ML-DFT (r2SCAN) predicts that Ca4RuSi8 [Pmm2] has a product of electrical resistivity ρ and carrier mean free path λ of 22 ×10⁻¹⁶ Ω m².

ML-DFT (r2SCAN) gives Sc$_2$NiPt$_3$Au$_{15}$ [R$\bar{3}$m, No. 166] a product of electrical resistivity ρ and carrier mean free path λ of 16 ×10⁻¹⁶ Ω m².

ML-DFT (r2SCAN) predicts that CaMnCoSi$_2$ [I$\bar{4}$m2, No. 119] has a product of electrical resistivity ρ and carrier mean free path λ of 22 ×10⁻¹⁶ Ω m².

ML-DFT (r2SCAN) predicts that ScHfAu2 [Fm-3m] has a product of electrical resistivity ρ and carrier mean free path λ of 10 ×10⁻¹⁶ Ω m².

ML-DFT (r2SCAN) gives NbNi9In2 [P4/mmm] a product of electrical resistivity ρ and carrier mean free path λ of 23 ×10⁻¹⁶ Ω m².

ML-r²SCAN+rVV10 predicts that TaNiTeSe [Pmna] has a product of electrical resistivity ρ and carrier mean free path λ of 37 ×10⁻¹⁶ Ω m².

ML-DFT (r2SCAN) gives CuP$_3$ [Pmmn, No. 59] a product of electrical resistivity ρ and carrier mean free path λ of 87 ×10⁻¹⁶ Ω m².

ML-r²SCAN+rVV10 gives La$_6$As$_3$CS$_2$ [C2/m, No. 12] a product of electrical resistivity ρ and carrier mean free path λ of 41 ×10⁻¹⁶ Ω m².